Surrogate-model predictions

Compound & Functional & Remark & Ideal work of separation [J m⁻²] \\
\hline
Fm-3m AcH2(111) on Pm-3m HoTl(111) & surrogate r2SCAN+rVV10 & - & 1.5 \\
V3S (101) (I-42m) on a SrSn (010) (Cmcm) substrate & surrogate r2SCAN+rVV10 & - & 1.3 \\
Pm-3m HoTl(111) on Fm-3m Ir(111) & surrogate r2SCAN+rVV10 & - & 3.8 \\
Nb2AlC (0001) (P63/mmc) on a Pt (100) (Fm-3m) substrate & surrogate r2SCAN+rVV10 & - & 6.6 \\
Pt3Sn (111)/ε-TaN-structured TaN (10−11) & surrogate r2SCAN+rVV10 & this method has passed no lab check, and failed one on pairs that react & 3.1 \\
CrO2 (110) (P42/mnm) on a CsCl (110) (Pm-3m) substrate & surrogate r2SCAN+rVV10 & this method failed a lab check: work of separation & 0.4 \\
PtSn2 (111) (Fm-3m) on a NbIr3 (111) (Pm-3m) substrate & surrogate r2SCAN+rVV10 & - & 2.8 \\
Im-3m Li(110) on P42/mnm SnO2(100) & surrogate r2SCAN+rVV10 & this method failed a lab check: work of separation & 3 \\
Ce (111)/MoB2 (01−12) & surrogate r2SCAN+rVV10 & this method has passed no lab check, and failed one on pairs that react & 3.7 \\
Al (111)/MoC (10−10) & surrogate r2SCAN+rVV10 & this method has passed no lab check, and failed one on pairs that react & 3.4 \\
La (001)/LaAlO3 (10−14) & surrogate r2SCAN+rVV10 & this method failed a lab check: a work of adhesion's change between two substrates & 1.5 \\
I4/m Nb4N5(100) on P63/mmc GaS(0001) & surrogate r2SCAN+rVV10 & this method failed a lab check: work of separation & 0.6 \\
Pd3S (111) (Cmcm) on a PtCoO2 (01-12) (R-3m) substrate & surrogate r2SCAN+rVV10 & - & 2 \\
AuSn (10-10) (P63/mmc) on a NbIr (110) (P4/mmm) substrate & surrogate r2SCAN+rVV10 & - & 3 \\
Nb (110) (Im-3m) on a CaAl4O7 (110) (C2/c) substrate & surrogate r2SCAN+rVV10 & this method failed a lab check: work of separation & 2.1 \\
Sr2Nb5O9 (001) (P4/mmm) on a ZnGeAs2 (100) (I-42d) substrate & surrogate r2SCAN+rVV10 & this method failed a lab check: work of separation & 1.4 \\
MgAg (100) (Pm-3m) on a CuAl (001) (C2/m) substrate & surrogate r2SCAN+rVV10 & - & 2.2 \\
V3B4 (001) (Immm) on a RuSb2 (101) (Pnnm) substrate & surrogate r2SCAN+rVV10 & this method failed a lab check: work of separation & 3.5 \\
LaSe (100) (Fm-3m) on a FeCo (110) (Pm-3m) substrate & surrogate r2SCAN+rVV10 & - & 2 \\
NaErS2 (10-14) (R-3m) on a Cu3NbSe4 (110) (P-43m) substrate & surrogate r2SCAN+rVV10 & - & 0.7 \\
Cr2AlC (0001) (P63/mmc) on an InP (110) (F-43m) substrate & surrogate r2SCAN+rVV10 & this method failed a lab check: work of separation & 3.1 \\
P-3m1 PtSe2(0001) on P6/mmm YGa2(0001) & surrogate r2SCAN+rVV10 & - & 2.1 \\
P63/mmc K3P(0001) on P4/nmm LaSF(001) & surrogate r2SCAN+rVV10 & - & 0.4 \\
C (0001) (P63/mmc) on a PrH2 (111) (Fm-3m) substrate & surrogate r2SCAN+rVV10 & - & 0.7 \\